# Predictions of a model fitted to DFT for known or invented materials

Q: What does ML-r2SCAN with HSE06 band edges give for BaGe/InAs(001) (remark: this method failed a lab check)?
A: The φBn is -0.7 eV.

Task: estimate the ML-r2SCAN with HSE06 band edges result for Nb3Sb/BAs(001) (remark: this method failed a lab check).
Answer: φBn 1.2 eV

Task: estimate the ML-r2SCAN with HSE06 band edges result for TiTe on AlGaSb2(110) (remark: this method failed a lab check).
Answer: φBn 0.5 eV

Task: estimate the ML-r2SCAN with HSE06 band edges result for Ta2B on diamond(110) (remark: this method failed a lab check).
Answer: φBn 4.3 eV

Task: estimate the ML-r2SCAN with HSE06 band edges result for PdSb/InGaAs2(110) (remark: this method failed a lab check).
Answer: φBn 0.1 eV

Q: What does ML-r2SCAN with HSE06 band edges give for Zr2Si on ZnO(0001) (remark: this method failed a lab check)?
A: The φBn is -0.5 eV.

Task: estimate the ML-r2SCAN with HSE06 band edges result for Hf3Si2/CdS(0001) (remark: this method failed a lab check).
Answer: φBn -0.3 eV

Q: What does ML-r2SCAN with HSE06 band edges give for Ca5Si3/GaAs(001) (remark: this method failed a lab check)?
A: The φBn is 0.5 eV.

Task: estimate the ML-r2SCAN with HSE06 band edges result for K/GaN(10-10) (remark: this method failed a lab check).
Answer: φBn 0.9 eV

Q: What does ML-r2SCAN with HSE06 band edges give for HfOs/diamond(110) (remark: this method failed a lab check)?
A: The φBn is 4.4 eV.

Q: What does ML-r2SCAN with HSE06 band edges give for Ni2Ge/3C-SiC(001) (remark: this method failed a lab check)?
A: The φBn is 0.7 eV.

Task: estimate the ML-r2SCAN with HSE06 band edges result for Zr2Rh/CdTe(001) (remark: this method failed a lab check).
Answer: φBn 0.3 eV